I4/mmm Y2BiO2(001) on F-43m CdSe(100) was studied in ML-r2SCAN+rVV10 with HSE06 band edges (remark: this method failed a lab check), where its electron Schottky barrier equals -0.15 eV.
Im-3m Ra(110) on C2/c SrAl4O7(110) was studied in ML-r2SCAN+rVV10 with HSE06 band edges (remark: this method failed a lab check), where its electron Schottky barrier equals 0.84 eV.
Within ML-r2SCAN+rVV10 with HSE06 band edges, a VNi$_{3}$(112)/Te(10$\bar{1}$0) stack (remark: this method failed a lab check) is found to have an electron Schottky barrier of 0.20 eV.
a LaMg(100)/MgAl$_{2}$O$_{4}$(110) stack was studied in ML-r2SCAN+rVV10 with HSE06 band edges (remark: this method failed a lab check), where its electron Schottky barrier equals 2.32 eV.
a NiAl(111)/MoSe$_{2}$(0001) stack was studied in ML-r2SCAN+rVV10 with HSE06 band edges (remark: this method failed a lab check), where its electron Schottky barrier equals 0.51 eV.
an Ir$_{2}$Si(001)/BaHI(001) stack was studied in ML-r2SCAN+rVV10 with HSE06 band edges (remark: this method failed a lab check), where its electron Schottky barrier equals 1.83 eV.
a CuAu(101)/Na$_{3}$OCl(100) stack was studied in ML-r2SCAN+rVV10 with HSE06 band edges (remark: this method failed a lab check), where its electron Schottky barrier equals 1.03 eV.
Within ML-r2SCAN+rVV10 with HSE06 band edges, Fm-3m LaSb(100) on Pna21 CdP2(100) (remark: this method failed a lab check) is found to have an electron Schottky barrier of 1.23 eV.
Within ML-r2SCAN+rVV10 with HSE06 band edges, P-6m2 MoP(10-10) on F-43m GaN(110) (remark: this method failed a lab check) is found to have an electron Schottky barrier of 0.54 eV.
Within ML-r2SCAN+rVV10 with HSE06 band edges, a TaRu(101)/YBO$_{3}$(100) stack (remark: this method failed a lab check) is found to have an electron Schottky barrier of 2.64 eV.
Within ML-r2SCAN+rVV10 with HSE06 band edges, P-31m Ta2N(10-10) on I-42d CuPN2(101) (remark: this method failed a lab check) is found to have an electron Schottky barrier of 1.84 eV.
Within ML-r2SCAN+rVV10 with HSE06 band edges, Pm-3m TbHg(100) on F-43m ZnS(100) (remark: this method failed a lab check; 4f levels left out) is found to have an electron Schottky barrier of 1.30 eV.
Within ML-r2SCAN+rVV10 with HSE06 band edges, a NbP(101)/Li$_{2}$Se(111) stack (remark: this method failed a lab check) is found to have an electron Schottky barrier of 1.54 eV.
I4/mcm Ni2B(110) on P-3m1 Ag2BaS2(0001) was studied in ML-r2SCAN+rVV10 with HSE06 band edges (remark: this method failed a lab check), where its electron Schottky barrier equals 0.38 eV.
Within ML-r2SCAN+rVV10 with HSE06 band edges, a NiAl(110)/MnS(100) stack (remark: this method failed a lab check) is found to have an electron Schottky barrier of 1.51 eV.
a Pt(111)/BaMg$_{2}$P$_{2}$(0001) stack was studied in ML-r2SCAN+rVV10 with HSE06 band edges (remark: this method failed a lab check), where its electron Schottky barrier equals 0.46 eV.
Within ML-r2SCAN+rVV10 with HSE06 band edges, a TaN(11$\bar{2}$0) [P$\bar{6}$2m]/Cu$_{2}$CdSnS$_{4}$(103) stack (remark: this method failed a lab check) is found to have an electron Schottky barrier of 0.42 eV.
Fd-3m LaRu2(100) on F-43m AlP(110) was studied in ML-r2SCAN+rVV10 with HSE06 band edges (remark: this method failed a lab check), where its electron Schottky barrier equals 0.74 eV.
a FeNi(001)/CdTe(100) stack was studied in ML-r2SCAN+rVV10 with HSE06 band edges (remark: this method failed a lab check), where its electron Schottky barrier equals 0.59 eV.
a CuSe$_{2}$(101)/Ge(111) stack, coincidence cell 3 was studied in ML-r2SCAN+rVV10 with HSE06 band edges (remark: this method failed a lab check), where its electron Schottky barrier equals 0.66 eV.
Within ML-r2SCAN+rVV10 with HSE06 band edges, a NbPd$_{3}$(112)/Na$_{3}$Sb(10$\bar{1}$1) stack (remark: this method failed a lab check) is found to have an electron Schottky barrier of -0.18 eV.
Within ML-r2SCAN+rVV10 with HSE06 band edges, a Cr$_{2}$AlC(0001)/SnSe(010) [Cmcm] stack (remark: this method failed a lab check) is found to have an electron Schottky barrier of -0.07 eV.
a Pt(100)/Ga$_{2}$AsP(100) [zincblende (110)] stack was studied in ML-r2SCAN+rVV10 with HSE06 band edges (remark: this method failed a lab check), where its electron Schottky barrier equals 1.00 eV.
a PrMg(111)/MgAs$_{4}$(100) stack was studied in ML-r2SCAN+rVV10 with HSE06 band edges (remark: this method failed a lab check; 4f levels left out), where its electron Schottky barrier equals 0.58 eV.